Q: What does ML-r2SCAN give for RuSeS [P213]?
A: The effective mass of electrons is 0.36 m_0.

Q: What does ML-r2SCAN give for Tm$_2$Co$_3$Si [P6$_3$/mmc, #194]?
A: The ΔH$_f$ is -0.40 eV atom⁻¹.

Task: estimate the ML-r2SCAN result for a neutral Ra monovacancy in RaSi$_4$O$_9$ [P$\bar{6}$c2, #188] (Ra-rich).
Answer: defect formation enthalpy ΔH$_f$ 11.26 eV

Task: estimate the ML-r2SCAN result for the (100) ZnPd$_2$F$_6$ surface [P4$_2$/mnm, #136].
Answer: valence band maximum below the vacuum level 7.13 eV

Task: estimate the ML-r2SCAN+rVV10 result for Sn and S on each other's sites in Li2ZnSnS4 [R3m] (charge: 0).
Answer: swap energy ΔE$_{swap}$ for two nearby atoms 4.01 eV

Task: estimate the ML-r2SCAN+rVV10 with HSE06 band edges result for Sb (0001)/WSSe monolayer (Se side down) (remark: this method failed a lab check).
Answer: Schottky barrier height for electrons 0.78 eV

Q: What does ML-r2SCAN+rVV10 give for the (0001) CdTcF$_6$ surface [R$\bar{3}$, #148]?
A: The surface energy per unit area is 0.61 J/m2.

Q: What does ML-r2SCAN with HSE06 band edges give for a N dopant on a Se site in ordered HgBSe$_{0.5}$S$_{1.5}$ [C2, #5] (Δμ at the growth limit of lowest defect ΔH$_f$) (remark: further charges may be stable)?
A: The defect formation energy at mid-gap is 2.66 eV.

Q: What does ML-r2SCAN+rVV10 give for the (Al_In + In_Al) defect complex in ordered In$_{0.875}$Al$_{0.125}$P [F$\bar{4}$3m, #216] (charge: 0)?
A: The swap energy ΔE$_{swap}$ for two nearby atoms is -0.20 eV.

Task: estimate the ML-r2SCAN+rVV10 with HSE06 band edges result for a P4/mcc NbTe$_4$ (100) contact to F$\bar{4}$3m ThNiSn (110) (remark: this method failed a lab check).
Answer: Schottky barrier height for electrons -0.03 eV

Q: What does ML-r2SCAN give for KThPt$_3$Rh [P4/mmm, #123]?
A: The predicted energy gap is 0.00 eV.

Q: What does ML-r2SCAN+rVV10 give for TiAl (101) on Sc$_2$O$_3$ (110) (remark: this method failed a lab check)?
A: The work of separation is 1.49 J/m2.